amorphous Ta54Co23La13Mg10 oxide by ML-r²SCAN+rVV10 (remark: a learned potential made the glass) -> formation energy relative to the pure elements -2.98 eV/atom
Cu3Ca2Ge(0001) surface (space group P6_3/mmc, No. 194) by an ML model of the study of adsorption in HSE06 (starting from r²SCAN's structures) -> ΔE_S* (HSE06) -2.63 eV
Ru3FeGa3In2Zr3 (space group Pmm2, No. 25) by ML-r²SCAN -> unscreened plasma frequency 2.19 eV
C2/m CuAl(11-2) on Fm-3m HgF2(111) by ML-r²SCAN+rVV10 with HSE06 band edges (remark: this method failed a lab check) -> Schottky barrier Φn -0.23 eV
amorphous Si41Pt26Sc18Ta15 oxide by ML-r²SCAN (remark: a learned potential made the glass) -> energy of formation (E_form) -2.71 eV/atom
P6/mmm ScB2(10-11) on P-3m1 CaI2(0001) by ML-r²SCAN+rVV10 with HSE06 band edges (remark: this method failed a lab check) -> Schottky barrier Φn 0.80 eV
Gd2O2ClBr (space group P4mm, No. 99) by ML-r²SCAN+rVV10 -> predicted bandgap 4.35 eV
Sb8In4C3N (space group P-3m1, No. 164) by ML-r²SCAN -> compression modulus 35.6 GPa
Mg2Al2Ge3Pt15(150) surface (space group Cmm2, No. 35) by ML-r²SCAN -> surface energy γ 1.64 J/m²
Ga3InP4 (space group I-42m, No. 121), point defect Al(In) by ML-r²SCAN with HSE06 band edges (remark: further charges may be stable) -> ε(-/0) − Ev 2.16 eV
GaCdPS (space group R3m, No. 160), point defect Si(Ga) by ML-r²SCAN with HSE06 band edges (remark: further charges may be stable) -> ε(0/+) − Ev 2.14 eV
RaTm2Se4 (space group Pnma) by ML-r²SCAN+rVV10 -> static εr 14.3
Pa3AmSr6Fr2Cl30 (space group C2/m, No. 12) by ML-HSE06 -> predicted bandgap 2.45 eV
ZrC (space group Fm-3m, No. 225), neutral point defect v(C), C-rich by ML-r²SCAN -> ΔEf 1.10 eV
MgAg2O4 (space group I4_1/amd, No. 141) by ML-r²SCAN+U -> effective mass of a hole (m*h) 2.99 m₀
CeZr3S8 (space group P-1), Al on Zr's site, in the growth that favours it most by ML-r²SCAN with HSE06 band edges (remark: further charges may be stable) -> formation energy with the Fermi level at midgap 1.23 eV
Ga2ZnSiAs4 (space group I-42m, No. 121), point defect H(i), in the growth environment that most promotes this defect by ML-r²SCAN with HSE06 band edges (remark: further charges may be stable) -> formation energy with the Fermi level at midgap 2.00 eV
InMg2LiSe4 (space group I-42m, No. 121) by ML-r²SCAN -> r2SCAN electronic dielectric constant 4.75
La3V3In (space group P-1, No. 2) by ML-r²SCAN+rVV10 -> formation enthalpy -0.03 eV/atom
35.1Ta2O5-58.1SiO2-6.8TiO2 glass (mol%) by an ML model of a learned potential -> mass density ρm 4.65 g cm⁻³
amorphous SiO2/HfO2 with an oxide layer of 75% Al and 25% Pb by ML-r²SCAN (remark: a learned potential made the glass; this method failed a lab check; the HfO2 is largely crystalline) -> threshold-voltage change (ΔVTH) -0.209 V
Ir (space group Fm-3m), dilute Y solute by ML-r²SCAN -> heat of solution ΔH_sol from the pure element -0.72 eV
ZrSiCu (space group Cmcm, No. 63) by ML-r²SCAN -> modulus of rigidity 90 GPa
LaHI2(10-11) surface (space group R3m, No. 160) by ML-r²SCAN -> surface energy γ 0.25 J/m²
monolayer Bi2Te3 on a NbSe2 electrode by ML-r²SCAN+rVV10 -> ideal work of separation (unrelaxed) 0.28 J/m²
Ga8VAl7Mg4 (space group Ama2, No. 40) by ML-r²SCAN -> unscreened plasma frequency 3.78 eV
45SiO2-27ZnO-14WO3-14GeO2 glass (mol%) by ML-r²SCAN+rVV10 (remark: a learned potential made the glass) -> E 54 GPa
Si26Se50Ta24 glass by ML-r²SCAN with HSE06's shift (remark: a learned potential made the glass; this method failed a lab check) -> predicted E_Tauc 1.91 eV
MgS0.4375Se0.5625/In0.4375Ga0.5625As on InP(001) by ML-HSE06 + spin-orbit coupling (remark: this method failed a lab check) -> hole barrier from MgS0.4375Se0.5625 into In0.4375Ga0.5625As -1.95 eV
amorphous SiO2/HfO2 stack with an oxide layer whose cations are 75% lithium and 25% magnesium by ML-r²SCAN (remark: a learned potential made the glass; this method failed a lab check; the HfO2 is largely crystalline) -> threshold-voltage change (ΔVTH) -0.750 V
Ca4As2O(110) surface (space group I4/mmm, No. 139), from the bulk band edges by ML-HSE06 -> ionization potential 2.60 eV
Sc6AgGe2Pd3 (space group Amm2, No. 38) by ML-r²SCAN -> compression modulus 101 GPa